Properties predicted by machine learning for possibly hypothetical materials (not simulated directly)

Q: What does ML-HSE give for CoH₁₉C₂₂N₄O₅ (P-1, No. 2)?
A: The estimated bandgap energy is 3.16 eV.

Task: estimate the ML-HSE result for a (100)-oriented surface of cotunnite-type thoria (from the bulk band edges).
Answer: ionization energy 7.01 eV

Task: estimate the ML-r²SCAN+rVV10 result for a (210)-oriented surface of Ba₃CTe (Pm-3m, No. 221).
Answer: surface formation energy 0.47 J/m²

Q: What does ML-r²SCAN give for RaZrP₂O₈ (C2/m, No. 12)?
A: The shear modulus is 35.9 GPa.

Task: estimate the ML-r²SCAN+rVV10 result for Na₂YCl₅ (sodium yttrium chloride) (Cmcm, No. 63).
Answer: effective mass of holes 2.69 m_0

Q: What does ML-r²SCAN+U give for La3SbO4 (I-42m)?
A: The shear modulus is 25.7 GPa.

Q: What does ML-r²SCAN+rVV10 give for Zn₃P₂ (100) covered by MgAs₄ (101) (remark: this method failed a lab check)?
A: The work of separation per unit area is 0.89 J/m².

Q: What does an ML model of a dielectric-dependent hybrid with spin–orbit coupling give for β-Al1.25In0.25Ga0.5O3/β-Al1.5Ga0.5O3 on β-Al0.25Ga1.75O3(010) (remark: this method failed a lab check)?
A: The valence-band offset (β-Al₁.₂₅In₀.₂₅Ga₀.₅O₃ minus β-Al₁.₅Ga₀.₅O₃) is -0.01 eV.